All results below come from a machine-learned surrogate that estimates what the named method would give; none is a calculation or measurement. Some random noise has been added.

In ML-predicted HSE06, the pair binding energy (energy of the isolated neutral defects minus that of the neutral pair) associated with an added W atom on top of the layer trapped at the V_Te defect in 1L-MoTe2 is 1.3 eV.
In this work, the overall binding energy for the dopant-decorated vacancy GaMgV in diamond-cubic Ge (Fd-3m) (remark: all defects neutral) at the ML-predicted HSE06 level is 2.3 eV.
Q: What is the ML-predicted HSE06 binding energy (positive if they attract) (between neutral defects) for the N_Si–Ru_Si complex in Si? A: about 1.7 eV.
For reference, the ML-predicted r2SCAN+rVV10 film-substrate work of separation (including relaxation, with the impurity remaining on the surface where it is more stable) for Bi (0001) bonded to C49-type HfSi2 (111) with H at an areal density of 10.5 nm^-2 in between (remark: this method has passed no lab check, and failed one on pairs that react) is about 0.32 J m⁻².
If ML-predicted HSE06 is used for the Au-C pair (Au_Si–C_Si) in silicon-I, the resulting E_bind (isolated defects minus complex) for neutral defects is about 0.4 eV.
Density functional theory with ML-predicted HSE06 puts the complex binding energy for neutral pair from neutral constituents (energy released on pairing) for As replacing O adjacent to Ta replacing Ge in rutile GeO₂ (P4₂/mnm) at 0.66 eV.
The ML-predicted r2SCAN value of the interfacial dopant segregation energy for the Na_i defect at the interface that SiGe (001) forms with a-HfO1.22N0.52 (remark: an idealized interface; a learned potential made the glass) is -3.23 eV.
The ML-predicted HSE06 functional places the binding energy (positive if they attract) (between neutral defects) for a vacancy of Zn next to Cr on Zn's site in wurtzite ZnO (P63mc) at 3.54 eV.
As for a barium atom occupying a germanium lattice site complexed with a niobium atom occupying a silicon lattice site in zinc-blende Si0.5Ge0.5 (F-43m, No. 216, atomically ordered alloy), the pair binding energy (neutral pair from neutral constituents, > 0 is attractive) with ML-predicted HSE06 comes out at 3.3 eV.
Note that the ML-predicted HSE06 E_bind (energy released on pairing) for neutral pair from neutral constituents for a vacancy on the Si sublattice adjacent to Ni on the Si site in 4H-silicon carbide is 0.9 eV.
For the minimum segregation energy (interface minus semiconductor interior, at the most favourable site) for interstitial Al at the buried interface of WSi2-covered Ge (001) (remark: an idealized interface), the ML-predicted r2SCAN value is -2.7 eV.
The value we adopt for the ML-predicted r2SCAN+rVV10 interfacial work of separation (both surfaces relaxed, impurity retained by the one that binds it more strongly) of the Bi (0001)/CuAl2-type Ta2Si (101) junction incorporating Mn impurities at 7.4e14 cm⁻² (remark: this method has passed no lab check, and failed one on pairs that react) is about 2.2 J m⁻².
The table lists the ML-predicted r2SCAN relaxed separation energy per unit area for aluminium diboride-type YB2 (10-11) coated with Be (0001), with 0.11 ML of N at the boundary (remark: not checked against measurements) as 2.2 J m⁻².
For C on Ga's site next to interstitial Pd in β-Ga2O3 (C2/m), the ML-predicted HSE06 E_bind (neutral pair from neutral constituents, positive = bound) is 2.1 eV.
We consider O-terminated delafossite-type PdCoO2 (0001) coated with Au (111), with a sheet density of 1.3e15 B atoms per cm² at the boundary (remark: not checked against measurements), for which the ML-predicted r2SCAN relaxed adhesion energy (work per area to split the interface, minimized over which surface keeps the impurity) is about 1.3 J m⁻².
The ML-predicted r2SCAN value of the segregation energy for N at a site normally held by Ge placed at the ZrSi (FeB type)-on-Ge (001) interface (remark: an idealized interface) is -3.62 eV.
Estimated work of separation (relaxed, with the impurity staying on whichever surface gives the lower energy) for the Cu (111)/β-YF3-type YF3 (010) interface with 5.4 atoms/nm² of B (remark: not checked against measurements) (ML-predicted r2SCAN): 0.2 J m⁻².
Question: For a monovacancy with one P and one Zn substituted in its first shell in diamond-cubic germanium (Fd-3m), what is the overall cluster binding energy (all species neutral, positive when more stable than the fully separated parts) in ML-predicted HSE06? Answer: about 2.47 eV.
